## Zn6CuMn (P4/mmm, tetragonal)
ML-DFT (r2SCAN) results
N(EF): 0.280 per eV per atom